Machine-learning estimates, not calculations

Task: estimate the ML-hybrid DFT (HSE06) result for a defect pair of a Bi substitutional on Si and a Sn substitutional on Ge (BiSi–SnGe) in zinc-blende Si0.5Ge0.5 (ordered alloy) (remark: shallow levels aren't counted).
Answer: ε(+/−) − Ev 1.04 eV

Task: estimate the estimated hybrid DFT (HSE06) result for a vacancy of As next to interstitial Li in cubic BAs (F-43m) (remark: shallow levels aren't counted).
Answer: ε(2+/+) − Ev 0.18 eV

Task: estimate the estimated DFT (r2SCAN) result for vacancy-assisted diffusion of substitutional Mg on C sites in rock-salt titanium monocarbide.
Answer: migration barrier 4.72 eV

Task: estimate the ML-estimated DFT (r2SCAN) result for Co hopping between interstitial positions in fluorite-type calcium fluoride (charge state 0).
Answer: migration barrier 0.99 eV